formula & space group & case & theory & remark & result \\
\hline
PbCrO$_{4}$ & Cmcm & (110) facet, from the bulk band edges & ML-r2SCAN+U & - & IP 7.19 eV \\
amorphous Si78Ti18La4 oxide & - & - & ML-r2SCAN+rVV10 & a learned potential made the glass & elastic modulus (E) 63 GPa \\
Ir$_{2}$Pt$_{3}$Mo$_{6}$ & C2/m & - & ML-DFT (r2SCAN) & - & shear elastic modulus 141 GPa \\
Ni$_{4}$B$_{3}$ deposited on Ga$_{2}$AsP(110) & - & - & ML-DFT (r2SCAN) & - & interfacial energy γ 1.19 J/m^2 \\
Y$_{4}$Mg$_{3}$Ir & P4/mmm & (100) facet & ML-DFT (r2SCAN) & - & E$_{vac}$ − E$_{F}$ 3.18 eV \\
EuCu2Ni10S16 & I-4 & - & ML-DFT (r2SCAN) & - & plasma energy ħω_p 1.33 eV \\
La$_{2}$WAs$_{3}$ & C2/m & neutral vacant arsenic site, arsenic-rich environment & ML-DFT (r2SCAN) & - & formation energy E$_{f}$ 2.68 eV \\
film of AgMg(110) on baddeleyite-structured ZrO$_{2}$(001) & - & - & ML-r2SCAN+rVV10 with HSE06 band edges & - & electron barrier height 0.84 eV \\
Mg$_{2}$InNi$_{9}$RuO$_{16}$ & Cm & - & ML-hybrid DFT (HSE06) & - & predicted VBM–CBM gap 1.47 eV \\
ZnGaAlTe3Se & P1 & - & ML-r2SCAN and r2SCAN+rVV10 & - & ε$_{s}$ 10.3 \\
amorphous In48Ge20Zn17Sn15 oxide & - & - & ML-r2SCAN+rVV10 & a learned potential made the glass & ρ 6.20 g/cc \\
ordered Mg$_{0.5}$Hg$_{0.5}$Se$_{0.5}$S$_{0.5}$ & R3m & sodium at the magnesium position & an ML model of the study of a defect (r2SCAN+rVV10, against HSE06's band edges) & further charges may be stable & ΔE$_{f}$ of the defect at midgap under optimal growth conditions for its formation 0.34 eV \\
junction between GaAs and Ga$_{0.1875}$Al$_{0.8125}$As, (001) orientation, at the in-plane lattice constant of In$_{0.0625}$Al$_{0.9375}$P & - & - & ML-HSE06+SOC & this method failed a lab check & band offset VBM(GaAs) − VBM(Al$_{0.8125}$Ga$_{0.1875}$As) 0.51 eV \\
Na$_{3}$Gd(BO$_{3}$)$_{2}$ & P2$_{1}$/c & - & ML-r2SCAN+U & - & shear elastic modulus 31.9 GPa \\
MgRuBr$_{6}$ & P$\bar{3}$1m & - & ML-r2SCAN+rVV10 & - & hole eff. mass 3.9 m_e \\
Sr$_{2}$Ga$_{2}$SiO$_{7}$ & P2$_{1}$ & - & ML-DFT (r2SCAN) & - & hole eff. mass 7.2 m_e \\
junction between Mg$_{0.75}$Cd$_{0.25}$Te and CdTe$_{0.4375}$Se$_{0.5625}$, (001) orientation, at the in-plane lattice constant of CdTe & - & - & ML-HSE06+SOC & this method failed a lab check & band offset VBM(Cd$_{0.25}$Mg$_{0.75}$Te) − VBM(CdSe$_{0.5625}$Te$_{0.4375}$) -0.26 eV \\
Dy$_{6}$TeO$_{12}$ & R$\bar{3}$ & nitrogen at the tellurium position & ML-DD-RSH-CAM & further charges may be stable; 4f levels left out & donor level (+/0) above E$_{v}$ 2.13 eV \\
junction between Ga$_{0.0625}$Al$_{0.9375}$N and In$_{0.0625}$Al$_{0.0625}$Ga$_{0.875}$N, (0001) orientation, at the in-plane lattice constant of GaN & - & - & ML-HSE06+SOC & this method failed a lab check & band offset CBM(In$_{0.0625}$Al$_{0.0625}$Ga$_{0.875}$N) − CBM(Al$_{0.9375}$Ga$_{0.0625}$N) -1.33 eV \\
tetragonal CoPt(001) on top of NiNb$_{2}$O$_{4}$(010) (Pbcm) & - & - & ML-r2SCAN+rVV10 & this method failed a lab check & ideal work of separation 2.47 J/m^2 \\
V$_{4}$GaFe$_{6}$Rh$_{7}$ & P3$_{1}$12 & Rh_Ga + Ga_Rh antisite pair, charge: 0 & ML-DFT (r2SCAN) & - & formation energy of a close antisite pair 0.46 eV \\
Ta$_{2}$As & P4/nmm & (001) facet & ML-vdW-DF-cx & - & specific surface energy 0.32 J/m^2 \\
amorphous Sn85H15 at 2.019 g/cm³ & - & - & ML-DFT (r2SCAN) & a learned potential made the glass & ε(0) 21.6 \\
Sn5OS4 & Pnma & - & ML-DFT (r2SCAN) & - & isotopically pure average lattice thermal conductivity at 300 K (r2SCAN, BTE) 1.42 W/m·K \\